Surrogate-model predictions

1. CuAu-type As2GaIn, chlorine-antimony pair (ClAs–SbIn), an ordered alloy: ML-estimated HSE06 complex binding energy (positive if bound) for (Cl_{As}-Sb_{In})^{2+} from Cl_{As}^{0} + Sb_{In}^{2+} 0.54 eV
2. rutile TiO2 (P42/mnm), Fe on Ti's site next to Li on Ti's site: ML-estimated HSE06 (remark: shallow levels aren't counted) transition level (5-/4-) above E_v 3.32 eV
3. GaInO4Zn (P2/m), germanium-hafnium pair (GeZn–HfGa), an ordered alloy: estimated HSE06 complex binding energy (positive if bound) for (Ge_{Zn}-Hf_{Ga})^{3+} from Ge_{Zn}^{2+} + Hf_{Ga}^{+} -0.52 eV
4. h-BN, lutetium-tin pair (LuB–SnB): estimated HSE06 (remark: shallow levels aren't counted) transition level (-/+) above E_v 3.4 eV
5. diamond (C), arsenic-antimony pair (AsC–SbC): surrogate HSE06 complex binding energy (positive if bound) for p-type limit, E_F = E_v -3.7 eV
6. 4H-SiC (P63mc), B on Si's site next to Mg on Si's site: ML-HSE06 complex binding energy (positive if bound) for (B_{Si}-Mg_{Si})^{0} from B_{Si}^{-} + Mg_{Si}^{+} 0.87 eV
7. Si2Ti (Fddd), migration of the C_{Si}–V_{Si} pair, C54: ML-r2SCAN migration barrier 0.92 eV
8. Si (Fd-3m), migration of the vanadium interstitial, diamond-cubic, triply positive: ML-predicted HSE06 migration barrier 1.49 eV